the (011) Ba3Fe2O5 surface (space group Immm) was studied in ML-r2SCAN+U, where its filled surface states above valence top equals 0.174 eV. Within ML-r2SCAN+rVV10, the (100) Bi2SiS5 surface (space group P21/c) is found to have a filled surface states above valence top of 0.168 eV. Within ML-r2SCAN meta-GGA, the (001) surface of BaLaGaO4 (space group P212121) is found to have a filled surface states above valence top of 0.224 eV. The (102) surface of Mg2Sc2(B2O5)(BO3)2 (space group P-1) was studied in ML-r2SCAN meta-GGA, where its filled surface states above valence top equals 0.58 eV. the (100) barium cadmium diphosphate surface (space group P-1) was studied in ML-r2SCAN meta-GGA, where its filled surface states above valence top equals 0.483 eV. The (301) surface of NiSbF5 (space group C2/c) was studied in ML-r2SCAN+U, where its filled surface states above valence top equals 0.231 eV. Within ML-r2SCAN meta-GGA, the (001) NaHTeOF4 surface (space group P21) is found to have a filled surface states above valence top of 0.147 eV. the (11-20) ZnHfO3 surface (space group R3c) was studied in ML-r2SCAN meta-GGA, where its filled surface states above valence top equals 0.55 eV. Within ML-r2SCAN+rVV10, the (10-1) KSn2(OH)3 surface (space group P21/m) is found to have a filled surface states above valence top of 0.166 eV. Within ML-r2SCAN meta-GGA, the (010) LaLuTa2O8 surface (space group C2/c) is found to have a filled surface states above valence top of 0.288 eV. Within ML-r2SCAN meta-GGA, the (10-1) Rb2V3O9 surface (space group P21) is found to have a filled surface states above valence top of 0.291 eV. Within ML-r2SCAN meta-GGA, the (10-12) ordered K0.5Li0.5NbO2 surface (space group P63/mmc) is found to have a filled surface states above valence top of 0.240 eV. Within ML-r2SCAN+U, the (10-1) MnP2O7 surface (space group P21/c) is found to have a filled surface states above valence top of 0.513 eV. the (010) fluorophenol surface (space group P21) was studied in ML-r2SCAN meta-GGA, where its filled surface states above valence top equals 0.182 eV. the (110) LiGeTaO5 surface (space group P21/c) was studied in ML-r2SCAN meta-GGA, where its filled surface states above valence top equals 0.517 eV. Within ML-r2SCAN meta-GGA, the (100) rubidium barium orthophosphate surface (space group Pnma) is found to have a filled surface states above valence top of 0.56 eV. the (100) Rb6Mn2P3F21 surface (space group Cmc21) was studied in ML-r2SCAN+U, where its filled surface states above valence top equals 0.177 eV. The (102) surface of LaOF (space group P4/nmm) was studied in ML-r2SCAN meta-GGA, where its filled surface states above valence top equals 0.182 eV. Within ML-r2SCAN meta-GGA, the (301) Hf2Ru2InSb surface (space group I-42d) is found to have a filled surface states above valence top of 0.213 eV. Within ML-r2SCAN meta-GGA, the (010) surface of Al4TiO8 (space group C2/m) is found to have a filled surface states above valence top of 0.64 eV. Within ML-r2SCAN meta-GGA, the (010) SrNd2IrO6 surface (space group P21/c) is found to have a filled surface states above valence top of 0.122 eV. the (010) Zn2RhF7 surface (space group P21/c) was studied in ML-r2SCAN meta-GGA, where its filled surface states above valence top equals 0.415 eV. the (110) BaGa4O7 surface (space group C2/c) was studied in ML-r2SCAN meta-GGA, where its filled surface states above valence top equals 0.56 eV. the (111) ordered Ba0.5Ca0.5H2 surface (space group Pnma) was studied in ML-r2SCAN meta-GGA, where its filled surface states above valence top equals 0.172 eV.